crystal; space group; functional; 700–1350 nm absorption cross section per volume of a sphere in water in the small-particle limit [μm²/μm³]
orthorhombic Y3Ir3Zn; No. 63; ML-DFT-r2SCAN; 5.3
orthorhombic Ca2La15Sn9P7Ir4; No. 38; ML-DFT-r2SCAN; 5.8
cubic Sc3Ni6Au2; No. 229; ML-DFT-r2SCAN; 3.1
orthorhombic SnAu4Si2; No. 65; ML-DFT-r2SCAN; 4.3
orthorhombic Y3In2Ga4; No. 47; ML-DFT-r2SCAN; 5.3
cubic TiNi4Cd; No. 216; ML-DFT-r2SCAN; 3.4
orthorhombic Ba2PtRhIn4; No. 38; ML-DFT-r2SCAN; 6.7
orthorhombic Zr3PdO; No. 63; ML-DFT-r2SCAN; 4.6
trigonal La2Pd3MnGa2; No. 156; ML-DFT-r2SCAN; 6.6
Zr2InGeTe4; R3m; ML-r2SCAN+rVV10; 5.0
orthorhombic BaLaPd2Te4; No. 38; ML-DFT-r2SCAN; 8.0
BaIn2Ge2; I4/mmm; ML-DFT-r2SCAN; 4.4
Y8Ta4Cr5AgTe16; P2/c; ML-r2SCAN+rVV10; 4.4
orthorhombic LaCuAs2; No. 42; ML-DFT-r2SCAN; 5.5
orthorhombic Sc4BaS3; No. 65; ML-r2SCAN+rVV10; 9
hexagonal Ta4GeC2N; No. 187; ML-DFT-r2SCAN; 4.2